# Output of a DFT surrogate for possibly hypothetical materials

1. cubic carbon(111)/sodium oxide (110) heterostructure: ML-r2SCAN+rVV10 with HSE06 band edges ΔEv (film relative to the substrate) 0.91 eV
2. PrSF(001)/indium phosphide (110) heterostructure: ML-r2SCAN+rVV10 with HSE06 band edges (remark: 4f levels left out) ΔEv (film relative to the substrate) -1.51 eV
3. zirconium disulfide (0001)/hexagonal zinc sulfide (10-10) [4H polytype] heterostructure: ML-r2SCAN+rVV10 with HSE06 band edges ΔEv (film relative to the substrate) -0.55 eV
4. SrMg2Sb2(10-11)/aluminum tantalate (001) heterostructure, coincidence cell 2: ML-r2SCAN+rVV10 with HSE06 band edges ΔEv (film relative to the substrate) 4.75 eV
5. silver molybdate (110)/lanthanum tantalate (100) heterostructure: ML-r2SCAN+rVV10 with HSE06 band edges ΔEv (film relative to the substrate) 0.91 eV
6. Ga2AsP(001) [zincblende (100)]/Cu2CdSiS4(010) heterostructure: ML-r2SCAN+rVV10 with HSE06 band edges ΔEv (film relative to the substrate) 1.20 eV
7. ThNiSn(100)/beryllium telluride (110) heterostructure: ML-r2SCAN+rVV10 with HSE06 band edges ΔEv (film relative to the substrate) 0.83 eV
8. strontium titanate (110)/SrBi2O4(100) heterostructure: ML-r2SCAN+rVV10 with HSE06 band edges ΔEv (film relative to the substrate) -1.00 eV
9. ruthenium diselenide (100)/hafnium diselenide (0001) heterostructure: ML-r2SCAN+rVV10 with HSE06 band edges ΔEv (film relative to the substrate) -0.15 eV
10. potassium selenide (110)/hafnium disulfide (0001) heterostructure: ML-r2SCAN+rVV10 with HSE06 band edges ΔEv (film relative to the substrate) 1.08 eV
11. Bi4O7(010)/cuprous oxide (111) heterostructure: ML-r2SCAN+rVV10 with HSE06 band edges ΔEv (film relative to the substrate) -0.74 eV
12. hexagonal gallium nitride (11-20)/tungsten diselenide (0001) heterostructure, coincidence cell 2: ML-r2SCAN+rVV10 with HSE06 band edges ΔEv (film relative to the substrate) -1.19 eV
13. beryllium telluride (110)/magnesium hydride (101) heterostructure: ML-r2SCAN+rVV10 with HSE06 band edges ΔEv (film relative to the substrate) 2.42 eV
14. barium oxide (100)/calcium fluoride (111) heterostructure: ML-r2SCAN+rVV10 with HSE06 band edges ΔEv (film relative to the substrate) 5.23 eV
15. neodymium oxybromide (001)/bismuth phosphate (10-10) heterostructure: ML-r2SCAN+rVV10 with HSE06 band edges (remark: 4f levels left out) ΔEv (film relative to the substrate) 1.26 eV
16. thorium(IV) nitride (0001)/hexagonal zinc sulfide (0001)A heterostructure: ML-r2SCAN+rVV10 with HSE06 band edges ΔEv (film relative to the substrate) 0.79 eV
17. Fm-3m NaF(100) on P63mc InN(10-10): ML-r2SCAN+rVV10 with HSE06 band edges ΔEv (film relative to the substrate) -4.30 eV
18. P63/mmc MnTe(0001) on R-3 ScCl3(0001): ML-r2SCAN+rVV10 with HSE06 band edges ΔEv (film relative to the substrate) 3.33 eV
19. Bi2Al4O9(001)/hexagonal molybdenum ditelluride (0001) heterostructure: ML-r2SCAN+rVV10 with HSE06 band edges ΔEv (film relative to the substrate) -0.89 eV
20. lithium selenide (111)/triclinic HZO(001) [baddeleyite (001)] heterostructure: ML-r2SCAN+rVV10 with HSE06 band edges ΔEv (film relative to the substrate) 2.24 eV
21. sodium chloride (100)/Ba3GeO(010) heterostructure: ML-r2SCAN+rVV10 with HSE06 band edges ΔEv (film relative to the substrate) -5.41 eV
22. lithium orthoniobate (110)/tungsten diselenide (0001) heterostructure, coincidence cell 2: ML-r2SCAN+rVV10 with HSE06 band edges ΔEv (film relative to the substrate) -2.20 eV
23. I-42m Cu2HgGeS4(110) on R-3m KPrO2(10-14): ML-r2SCAN+rVV10 with HSE06 band edges (remark: 4f levels left out) ΔEv (film relative to the substrate) 0.86 eV
24. YCuS2(001)/hexagonal molybdenum ditelluride (0001) heterostructure: ML-r2SCAN+rVV10 with HSE06 band edges ΔEv (film relative to the substrate) -0.90 eV
25. Fm-3m KH(110) on Pnma CaZrO3(100), fit 2: ML-r2SCAN+rVV10 with HSE06 band edges ΔEv (film relative to the substrate) 0.93 eV
26. hafnium oxide (001) [Pbca]/copper vanadium selenide (110) heterostructure: ML-r2SCAN+rVV10 with HSE06 band edges ΔEv (film relative to the substrate) -3.52 eV
27. beryllium telluride (110)/lithium fluoride (100) heterostructure: ML-r2SCAN+rVV10 with HSE06 band edges ΔEv (film relative to the substrate) 4.96 eV
28. I41/a SrMoO4(112) on P63/mmc MoTe2(0001): ML-r2SCAN+rVV10 with HSE06 band edges ΔEv (film relative to the substrate) -3.11 eV
29. Ca4P2O(101)/hexagonal cadmium sulfide (10-10) heterostructure: ML-r2SCAN+rVV10 with HSE06 band edges ΔEv (film relative to the substrate) 1.29 eV
30. strontium fluoride (111)/strontium fluoride (110) heterostructure: ML-r2SCAN+rVV10 with HSE06 band edges ΔEv (film relative to the substrate) 0.08 eV
31. BiGaO3(001)/GST124(0001) heterostructure: ML-r2SCAN+rVV10 with HSE06 band edges ΔEv (film relative to the substrate) -2.33 eV
32. R-3m NaTmS2(10-14) on I4/mmm Ba2ZrO4(001): ML-r2SCAN+rVV10 with HSE06 band edges (remark: 4f levels left out) ΔEv (film relative to the substrate) 1.68 eV